Machine-learning estimates, not calculations

ML-estimated r2SCAN+rVV10 gives a film of SrNbO3 (100) (Pnma) on Ti3AlC (110) (Pm-3m) a work of separation W_sep of 2.9 J/m^2.
ML-estimated r2SCAN+rVV10 gives a film of PbSe (100) (Fm-3m) on LaOBr (001) (P4/nmm) a work of separation W_sep of 0.4 J/m^2.
ML-estimated r2SCAN+rVV10 predicts that a film of Mo3Si (111) (Pm-3n) on Th (100) (Fm-3m) has a work of separation W_sep of 3.5 J/m^2.
ML-estimated r2SCAN+rVV10 predicts that a film of La (100) (Fm-3m) on PdAs2 (100) (Pa-3) has a work of separation W_sep of 2.8 J/m^2.